# ML estimates for materials that may not exist (not simulated directly)

Q: What does ML-r2SCAN give for the yttrium tin germanide Y5Sn2Ge2 (Cmce, #64)?
A: The highest plasma frequency is 2.37 eV.

Task: estimate the ML-r2SCAN+U result for the bismuth nickel chromium oxide Bi30NiCrO32 (P-1, #2).
Answer: lead of parallel spins over the best other order -1 meV per magnetic atom

Q: What does ML-r2SCAN give for intermetallic Zn5Cr4Mn (P4/mmm, #123)?
A: The permittivity at 633 nm (ε1) is 4.9.

Task: estimate the ML-r2SCAN+rVV10 and r2SCAN result for Zn3GaAgMo2S11 (Cm).
Answer: strongest infrared line 366 cm-1

Task: estimate the ML-r2SCAN+rVV10 result for LaGdS2 (Cccm).
Answer: volume 23.8 Å³/atom

Task: estimate the ML-r2SCAN+U result for CrMg2O24P6V3 (P1, #1).
Answer: distance to the next valence band of its spin 0.080 eV

Task: estimate the ML-r2SCAN result for intermetallic Ti2AgSn4 (I4/mmm, #139).
Answer: density 7.47 g/cm³

Task: estimate the ML-r2SCAN+rVV10 result for Pm-3m Ni3Ge(100) on P63/mmc Tl(0001).
Answer: contact potential 1.42 eV